These calculated values have been blurred a little, so none is exact

Calculations on substitutional Al on the Hf site paired with substitutional La on the Hf site at nearest-neighbour distance in monoclinic HfO2 with approximate HSE06 (remark: the host may rearrange around Al_Hf–La_Hf(0)) yield a neutral binding energy of 1.43 eV.
With approximate HSE06, we obtain for the nearest-neighbour pair of Mg on the Si sublattice and the V_C defect in 4H-SiC (P63mc) a binding energy with the Fermi level at the conduction band's bottom of 0.92 eV.